We used a machine-learned model to estimate what the named method would give for every value below; these are not calculations or measurements. Some random noise has been added.

Q: What is the estimated HSE06 defect-defect binding energy for an extra Cu atom between lattice sites immediately neighbouring one P atom in place of a host Si atom in SiGe (remark: all defects neutral)? A: about 0.59 eV.
Our estimated HSE06 estimate of the pairing energy (isolated neutral defects minus neutral pair, positive if bound) for a pair of adjacent defects in Ge (Fd-3m) comprising a single Cl atom replacing Ge and one As atom in place of a host Ge atom is 0.9 eV.
For the minimum segregation energy (interface minus semiconductor interior, at the most favourable site) for the Ta_i defect in the interfacial region of PtSn2/Si(001) (remark: an idealized interface), the estimated r2SCAN value is -1.9 eV.
In the case of the Se-on-Si substitution at the plane of contact between HfB2 (AlB2 type) and Si(001) (remark: an idealized interface), the best-site segregation energy (interface minus semiconductor interior) from estimated r2SCAN is -2.5 eV.
Method: estimated r2SCAN+rVV10; property: relaxed film-substrate work of separation; structure: an interface holding 4.7 atoms/nm² of C between Pb(001) and Pd2Si(10-11) (Fe2P structure) (remark: this method has passed no lab check, and failed one on pairs that react); value: 1.37 J/m².
The entry for Ni occupying one W site immediately neighbouring one As atom in place of a host S atom in bulk 2H-WS2 (remark: all defects neutral) records the estimated HSE06 defect-defect binding energy as about 0.7 eV.
Q: What is the estimated HSE06 neutral complex binding energy for S on the O sublattice in the first coordination shell of a single F interstitial in HfZrO4? A: about 0.31 eV.
For Sc at an interstitial site at the boundary between Si(001) and a film of NbCo2Ga (relaxed from COD 1524143) (remark: an idealized interface), the bulk-to-interface transfer energy (dopant energy at the best interface site minus that in the semiconductor) expected from estimated r2SCAN is about -4.0 eV.
Estimated neutral binding energy (referenced to the two isolated neutral defects, positive if pairing is favoured) for a complex of Ag at a site normally held by Si and the F_i defect at nearest-neighbour separation in silicon (estimated HSE06): 1.21 eV.
As for Cl at an interstitial site at the interface between PdTe and Si(111) (remark: an idealized interface), the best-site segregation energy with estimated r2SCAN comes out at about -2.8 eV.
Applied to the TiAl(101)-on-HfO2(101) (tetragonal zirconia structure) interface carrying B at an areal density of 7.8 nm^-2 (remark: this method failed a lab check: a work of adhesion's change between two substrates), estimated r2SCAN+rVV10 gives the relaxed work of separation (impurity left on the energetically preferred surface) as 1.6 J/m2.
Applied to the first-neighbour pair formed by one Mn atom in an interstitial position and interstitial Na in bixbyite Sc2O3, estimated HSE06 gives the neutral-pair binding energy (positive when the pair is more stable than its separate neutral parts) as 0.4 eV.
With the estimated HSE06 functional, the binding energy (energy released when two neutral defects form a neutral pair) for a single Zn interstitial immediately neighbouring an extra Fe atom between lattice sites in SiGe works out to 1.06 eV.
